Estimates, from a fitted model

# ML-estimated elastic constant C44 [GPa]; ML-estimated thermal conductivity k [W/(m K)]; ML-estimated shear modulus [gigapascals]
EuTi₀.₈₉Nb₀.₁₁O₃ is 104, 3.1, 90
HfS₂O₈ is 53, 3.6, 47
YbC is 33.4, 12, 43
ScP₁₂ is 22.8, 5.0, 30
GdAs2ClO4 is 20.7, 2.1, 31
Pm-3m Al₁.₁₄Pt₂.₈₆ is 112, 22, 90
Zr0.97Hf0.03 is 34.2, 20, 37
SeF₆ is 2.46, 1.5, 4.3
AsCo4 is 67, 9, 56
ZrAl1.65Fe0.35 is 79, 10, 77
Fe3.56Au0.44 is 101, 33, 65
Ge₇Ir₃ is 96, 4.7, 90
Ti3P is 78, 5.0, 74
MoK₂F₆ is 15.5, 2.1, 15
Ta₀.₈₇W₀.₁₃ is 83, 44, 78
Ga₁₂Yb is 33.0, 23, 28
F2 is 1.66, 2.3, 3.5
NbTiAs0.2P0.8 is 120, 16, 110
Cu₂.₉₄₉₂Al₀.₈₅₄₃Ga₀.₀₅₄₅Be₀.₁₄₂ is 78, 76, 51
Hf2MgZnO6 is 87, 3.6, 90
EuTi₀.₈Nb₀.₂O₃ is 99, 2.7, 90
PrSi₁₂ is 54, 21, 55
Ru₀.₈₃Ge₀.₁₇ is 111, 15, 110
Sr0.96Ca0.04Br2 is 7.8, 1.0, 11
R-3c Fe₀.₉₉Al₀.₀₁SeO₃ is 39.3, 3.2, 33
Ca₀.₈Br₀.₂ is 13.8, 20, 10
Be₂BaSe₃ is 30.3, 2.6, 32
Pt₄CoCa₂ is 54, 20, 56
NbTaMg is 52, 20, 51
Mo₃Sb₆.₅₁Te₀.₄₉ is 68, 4.0, 62
Ti₀.₆₁Fe₂.₃₉O₄ is 52, 3.5, 53
Rh₂W₅ is 96, 16, 120